Machine-learning estimates, not calculations

Within ML-predicted r2SCAN meta-GGA, vacancy-assisted diffusion of substitutional molybdenum on scandium sites in bixbyite Sc$_2$O$_3$ (neutral charge state) is found to have a migration barrier of 3.12 eV.